Approximate values from a learned model (not simulated directly):

Calculations on a crystalline WIrC₂ gate electrode on HfSiO₄ with ML-r²SCAN (remark: a learned potential made the glass; this method failed a lab check) yield an effective work function of 4.77 eV.
With ML-r2SCAN with HSE06 band edges, we obtain for ZnSe (001) contacted by YIn (remark: this method failed a lab check) a Schottky barrier to the conduction band of 0.44 eV.